- MnPt2O6 (P2/m), (101)-oriented surface: ML-r2SCAN meta-GGA IP 6.9 eV